Source of all values: a machine-learned model estimating the named method's output, not calculations or measurements. Some random noise has been added.

The entry for Ta(110) on Ti-ended Ti2AlN(0001) (211 MAX structure) with 11.8 atoms/nm² of S trapped beneath the film (remark: this method has passed no lab check, and failed one on pairs that react) records the estimated r2SCAN+rVV10 impurity-modified work of separation as about 2.74 J/m2.
The best-site segregation energy (interface minus semiconductor interior) obtained with estimated r2SCAN for C at an interstitial site where V5Si3 meets SiGe(001) (remark: an idealized interface) is -3.0 eV.
Question: For Au on the Si sublattice and one Cu atom in place of a host Ge atom on neighbouring sites in SiGe, ordered as zinc blende (the real alloy is random), what is the defect binding energy (pair and separate parts all uncharged, positive means bound) in estimated HSE06? Answer: about 0.78 eV.
Estimated HSE06 puts the total association energy (energy released when the vacancy and all dopants come together, all species neutral) for the SP2V cluster in Ge at 5.1 eV.
